Estimates from a network trained on simulations for possibly hypothetical materials.

Q: What does ML-HSE06 + SOC give for the In0.3125Ga0.6875As0.8125Sb0.1875–GaAsSb (Sb content 25%) heterointerface on GaSb(001) (remark: this method failed a lab check)?
A: The CBO (GaAs0.75Sb0.25 relative to In0.3125Ga0.6875As0.8125Sb0.1875) is 0.13 eV.

Q: What does ML-HSE06 + SOC give for the ZnCdSe (Zn content 43.75%)–In0.6875Al0.3125As0.875P0.125 heterointerface on InP(001) (remark: this method failed a lab check)?
A: The CBO (In0.6875Al0.3125As0.875P0.125 relative to Zn0.4375Cd0.5625Se) is 0.13 eV.

Task: estimate the ML-HSE06 + SOC result for the Al0.875Ga0.125As0.625P0.375–InGaAs (In content 50%) heterointerface on GaAs(001) (remark: this method failed a lab check).
Answer: CBO (In0.5Ga0.5As relative to Al0.875Ga0.125As0.625P0.375) -0.35 eV

Task: estimate the ML-HSE06 + SOC result for Al0.375Ga0.625As/In0.8125Al0.1875As0.125P0.875 on InP(001) (remark: this method failed a lab check).
Answer: CBO (In0.8125Al0.1875As0.125P0.875 relative to Al0.375Ga0.625As) -0.07 eV

Q: What does ML-HSE06 + SOC give for the HgZnSe (Hg content 31.25%)–In0.875Al0.125As0.4375P0.5625 heterointerface on ZnTe(001) (remark: this method failed a lab check)?
A: The CBO (In0.875Al0.125As0.4375P0.5625 relative to Hg0.3125Zn0.6875Se) is 0.20 eV.

Task: estimate the ML-HSE06 + SOC result for the InGaN (In content 25%)–In0.1875Al0.5625Ga0.25N heterointerface on GaN(10−10) (remark: this method failed a lab check).
Answer: CBO (In0.1875Al0.5625Ga0.25N relative to In0.25Ga0.75N) 0.67 eV

Task: estimate the ML-HSE06 + SOC result for the gallium antimonide–InPSb (Sb content 12.5%) heterointerface on GaSb(110) (remark: this method failed a lab check).
Answer: CBO (InP0.875Sb0.125 relative to GaSb) -0.68 eV

Task: estimate the ML-HSE06 + SOC result for the Al0.3125Ga0.6875As0.9375P0.0625–Al0.0625Ga0.9375As0.8125P0.1875 heterointerface on GaAs(001) (remark: this method failed a lab check).
Answer: CBO (Al0.0625Ga0.9375As0.8125P0.1875 relative to Al0.3125Ga0.6875As0.9375P0.0625) -0.14 eV

Task: estimate the ML-HSE06 + SOC result for the In0.5625Ga0.4375As0.0625Sb0.9375–AlAsSb (Sb content 75%) heterointerface on GaAs0.625Sb0.375(110) (remark: this method failed a lab check).
Answer: CBO (AlAs0.25Sb0.75 relative to In0.5625Ga0.4375As0.0625Sb0.9375) 0.33 eV

Q: What does ML-HSE06 + SOC give for the AlGaAs (Al content 75%)–Hg0.1875Zn0.8125S0.5Se0.5 heterointerface on GaAs(001) (remark: this method failed a lab check)?
A: The CBO (Hg0.1875Zn0.8125S0.5Se0.5 relative to Al0.75Ga0.25As) is -0.60 eV.

Q: What does ML-HSE06 + SOC give for the MgSTe (Te content 43.75%)–InAlAs (In content 68.75%) heterointerface on Zn0.6875Cd0.3125Se(110) (remark: this method failed a lab check)?
A: The CBO (In0.6875Al0.3125As relative to MgS0.5625Te0.4375) is -0.75 eV.

Task: estimate the ML-HSE06 + SOC result for Si0.75Ge0.25/Si0.65625Ge0.34375 on Ge(001) (remark: this method failed a lab check).
Answer: CBO (Si0.65625Ge0.34375 relative to Si0.75Ge0.25) 0.09 eV

Task: estimate the ML-HSE06 + SOC result for the SiGe (Ge content 78.125%)–SiSn (Sn content 3.125%) heterointerface on Si0.5Ge0.5(001) (remark: this method failed a lab check).
Answer: CBO (Si0.96875Sn0.03125 relative to Si0.21875Ge0.78125) -0.54 eV

Task: estimate the ML-HSE06 + SOC result for the SiGe (Ge content 53.125%)–SiGe (Ge content 37.5%) heterointerface on Si0.90625Ge0.09375(001) (remark: this method failed a lab check).
Answer: CBO (Si0.625Ge0.375 relative to Si0.46875Ge0.53125) -0.06 eV

Task: estimate the ML-HSE06 + SOC result for the GaAsSb (Sb content 56.25%)–In0.625Al0.375As0.5625P0.4375 heterointerface on InP(001) (remark: this method failed a lab check).
Answer: CBO (In0.625Al0.375As0.5625P0.4375 relative to GaAs0.4375Sb0.5625) 0.03 eV

Q: What does ML-HSE06 + SOC give for the CdMgTe (Cd content 18.75%)–CdSeTe (Te content 62.5%) heterointerface on CdTe(001) (remark: this method failed a lab check)?
A: The CBO (CdSe0.375Te0.625 relative to Cd0.1875Mg0.8125Te) is -1.12 eV.

Task: estimate the ML-HSE06 + SOC result for Hg0.625Mg0.375Te/Cd0.5625Mg0.4375Te on GaSb(001) (remark: this method failed a lab check).
Answer: CBO (Cd0.5625Mg0.4375Te relative to Hg0.625Mg0.375Te) 0.86 eV

Task: estimate the ML-HSE06 + SOC result for the SiGe (Ge content 56.25%)–magnesium selenide heterointerface on GaAs(001) (remark: this method failed a lab check).
Answer: CBO (MgSe relative to Si0.4375Ge0.5625) 0.39 eV

Q: What does ML-HSE06 + SOC give for the GaAsP (P content 12.5%)–ZnMgSe (Zn content 12.5%) heterointerface on InP(001) (remark: this method failed a lab check)?
A: The CBO (Zn0.125Mg0.875Se relative to GaAs0.875P0.125) is 0.63 eV.

Q: What does ML-HSE06 + SOC give for the zinc selenide–Si0.34375Ge0.625Sn0.03125 heterointerface on Ge(001) (remark: this method failed a lab check)?
A: The CBO (Si0.34375Ge0.625Sn0.03125 relative to ZnSe) is -0.05 eV.

Q: What does ML-HSE06 + SOC give for Hg0.6875Cd0.3125Te/Hg0.4375Cd0.5625Te on CdTe(001) (remark: this method failed a lab check)?
A: The CBO (Hg0.4375Cd0.5625Te relative to Hg0.6875Cd0.3125Te) is 0.30 eV.

Q: What does ML-HSE06 + SOC give for the Zn0.4375Mg0.5625S0.25Se0.75–SiGe (Ge content 62.5%) heterointerface on Si(001) (remark: this method failed a lab check)?
A: The CBO (Si0.375Ge0.625 relative to Zn0.4375Mg0.5625S0.25Se0.75) is -0.11 eV.

Task: estimate the ML-HSE06 + SOC result for the HgMgTe (Hg content 31.25%)–indium antimonide heterointerface on CdTe(001) (remark: this method failed a lab check).
Answer: CBO (InSb relative to Hg0.3125Mg0.6875Te) -0.58 eV

Task: estimate the ML-HSE06 + SOC result for the InGaAs (In content 31.25%)–germanium heterointerface on GaAs(110) (remark: this method failed a lab check).
Answer: CBO (Ge relative to In0.3125Ga0.6875As) 0.20 eV

Task: estimate the ML-HSE06 + SOC result for the gallium antimonide–In0.25Al0.75As0.3125Sb0.6875 heterointerface on GaAs(001) (remark: this method failed a lab check).
Answer: CBO (In0.25Al0.75As0.3125Sb0.6875 relative to GaSb) -0.17 eV

Q: What does ML-HSE06 + SOC give for the Hg0.25Zn0.75S0.5625Se0.4375–gallium arsenide heterointerface on GaAs(001) (remark: this method failed a lab check)?
A: The CBO (GaAs relative to Hg0.25Zn0.75S0.5625Se0.4375) is 0.34 eV.

Task: estimate the ML-HSE06 + SOC result for the InGaP (In content 62.5%)–aluminum antimonide heterointerface on GaAs(001) (remark: this method failed a lab check).
Answer: CBO (AlSb relative to In0.625Ga0.375P) -0.02 eV

Q: What does ML-HSE06 + SOC give for the GaAsP (P content 87.5%)–AlGaP (Al content 25%) heterointerface on GaAs(001) (remark: this method failed a lab check)?
A: The CBO (Al0.25Ga0.75P relative to GaAs0.125P0.875) is -0.10 eV.

Q: What does ML-HSE06 + SOC give for the AlAsP (P content 56.25%)–InAlP (In content 37.5%) heterointerface on GaAs(001) (remark: this method failed a lab check)?
A: The CBO (In0.375Al0.625P relative to AlAs0.4375P0.5625) is 0.17 eV.

Task: estimate the ML-HSE06 + SOC result for the InGaAs (In content 37.5%)–In0.125Al0.875As0.4375P0.5625 heterointerface on GaAs(001) (remark: this method failed a lab check).
Answer: CBO (In0.125Al0.875As0.4375P0.5625 relative to In0.375Ga0.625As) 0.31 eV

Task: estimate the ML-HSE06 + SOC result for the InGaP (In content 18.75%)–AlAsP (P content 81.25%) heterointerface on GaAs(001) (remark: this method failed a lab check).
Answer: CBO (AlAs0.1875P0.8125 relative to In0.1875Ga0.8125P) -0.44 eV

Q: What does ML-HSE06 + SOC give for the Al0.5Ga0.5As0.875Sb0.125–In0.1875Al0.0625Ga0.75As heterointerface on GaAs(110) (remark: this method failed a lab check)?
A: The CBO (In0.1875Al0.0625Ga0.75As relative to Al0.5Ga0.5As0.875Sb0.125) is -0.36 eV.